Surrogate-model predictions

| formula | theory | remark | work of separation [J/m2] |
|---|---|---|---|
| Ti3B4(001) on a Co2AlSi2(11-20) substrate | ML-estimated r²SCAN+rVV10 | - | 3.27 |
| Ti2GaC(0001) on a RbDyO2(0001) substrate | ML-estimated r²SCAN+rVV10 | this method failed a lab check: work of separation | 0.41 |
| aluminum nitride (11-20) on an indium tantalate (010) substrate | ML-estimated r²SCAN+rVV10 | - | 2.86 |
| ZrRh3(100) on a silver iodide (110) substrate | ML-estimated r²SCAN+rVV10 | this method failed a lab check: work of separation | 1.71 |
| PrPt2(110) on a zinc aluminum selenide (001) substrate | ML-estimated r²SCAN+rVV10 | this method failed a lab check: work of separation | 1.89 |
| P63/mmc AlTi4N3(0001) on P63/mmc Na3As(0001) | ML-estimated r²SCAN+rVV10 | this method failed a lab check: work of separation | 1 |
| thulium(10-11) on an yttrium dihydride (111) substrate | ML-estimated r²SCAN+rVV10 | - | 1.88 |
| tungsten carbide (10-10) on a lithium fluoride (100) substrate | ML-estimated r²SCAN+rVV10 | this method failed a lab check: work of separation | 0.26 |